These calculated values have been blurred a little, so none is exact.

For a system consisting of a complex of a Si vacancy and substitutional Pt in elemental silicon (Si), the approximate hybrid DFT (HSE06) pair binding energy (neutral defects, positive = bound) is 2.8 eV.
The predicted pair binding energy (neutral defects, positive = bound) for a complex of a Ga vacancy and a W-for-In substitution in indium gallium zinc oxide (InGaZnO4) (#10, modeled as an ordered alloy) (remark: W_In–v_Ga(0) can rearrange into a lower defect; W_In–v_Ga can rearrange into a lower defect; the host may rearrange around v_Ga(0); v_Ga can rearrange into a lower defect), using approximate hybrid DFT (HSE06), is about 6.11 eV.
Here the pair binding energy (neutral defects, positive = bound) for a complex of a F-for-O substitution and a B-for-Mg substitution in magnesium monoxide (MgO) (remark: B_Mg–F_O can rearrange into a lower defect) is given by approximate hybrid DFT (HSE06) as about 2.21 eV.
[approximate hybrid DFT (HSE06)] The pair binding energy (neutral defects, positive = bound) for a complex of a Li-for-Zn substitution and an Ag-for-Zn substitution in zinc monoxide (ZnO) (remark: a level of Li_Zn(0) may be missing; Li_Zn probably holds its hole too weakly here) is 0.38 eV.
Our approximate hybrid DFT (HSE06) estimate of the pair binding energy (neutral defects, positive = bound) for a complex of a Zr-for-Sc substitution and an Al-for-Sc substitution in C-type scandium sesquioxide is 0.0 eV.
Within the approximate hybrid DFT (HSE06) approximation, the pair binding energy (neutral defects, positive = bound) for a complex of a Ti-for-Mg substitution and a N-for-O substitution in magnesium monoxide (MgO) takes the value about 3.76 eV.
In the case of a complex of an O-for-F substitution and an O-for-F substitution in fluorite calcium difluoride, the pair binding energy (neutral defects, positive = bound) from approximate hybrid DFT (HSE06) is about 2.0 eV.
For a complex of Li in an interstitial position and an Al-for-Ga substitution in gallium mononitride (GaN), we find the approximate hybrid DFT (HSE06) pair binding energy (neutral defects, positive = bound) to be about -0.3 eV.
Estimated pair binding energy (neutral defects, positive = bound) for Be on Ga's site next to Zn on Ga's site in zinc-blende GaAs (F-43m) (approximate hybrid DFT (HSE06)): about -0.1 eV.
Note on a complex of an O vacancy and a Ga-for-Mg substitution in magnesium monoxide (MgO): pair binding energy (neutral defects, positive = bound) with approximate hybrid DFT (HSE06) is 0.7 eV.
When a complex of a Hf-for-Si substitution and a C-for-O substitution in α-quartz silicon(IV) oxide is treated with approximate hybrid DFT (HSE06), the pair binding energy (neutral defects, positive = bound) is about -0.69 eV.
For a complex of a Zr-for-Ga substitution and a Fe-for-Ga substitution in β-gallium sesquioxide, we find the approximate hybrid DFT (HSE06) pair binding energy (neutral defects, positive = bound) to be about 1.07 eV.
The approximate hybrid DFT (HSE06) value of the pair binding energy (neutral defects, positive = bound) for a complex of a Cl-for-O substitution and a Cl-for-O substitution in β-gallium sesquioxide (#12) is about -0.4 eV.
